Estimates, from a fitted model

For each compound: ML-estimated temperature of fusion [kelvin]; ML-estimated thermal conductivity [W/(m K)]; ML-estimated formation enthalpy [eV/atom]; ML-estimated bulk modulus B [GPa]; ML-estimated Debye temperature Θ_D [kelvin]
BaIn$_{2}$TeSe$_{3}$ | 1237 0.71 -1.1 26.5 172
PtSe | 1503 11.3 -0.32 104 192
PdCl4 | 386 3.26 -0.41 15.7 166
GeHCl | 290 2.63 -0.46 9.8 171
KFeH$_{3}$F$_{7}$ | 550 1.84 -2.3 22.4 299
Fe$_{5}$Sn$_{3}$ (No. 140) | 1235 8.2 -0.02 91 300
CuPd5 | 1560 74 -0.05 180 293
CeCoSn$_{5}$ | 1173 16.0 -0.41 76 236
RbIn$_{2}$Se$_{3}$Ru | 1077 0.83 -0.74 24.3 160
SbBr$_{5}$ | 317 0.79 -0.47 7.8 107
Rb$_{3}$Bi$_{2}$Cl$_{9}$ | 848 0.375 -1.6 15.3 157
RbMnH$_{2}$C$_{3}$O$_{7}$ | 779 1.95 -1.5 36.9 321
Ni$_{5}$Sn$_{3}$ | 1323 25.8 -0.29 147 328
Ag$_{2}$CsSb | 906 0.58 -0.26 24.0 125
ZrF$_{2}$ | 1421 7.0 -3.3 85 382
K3NdF6 | 1278 1.78 -3.5 34.5 283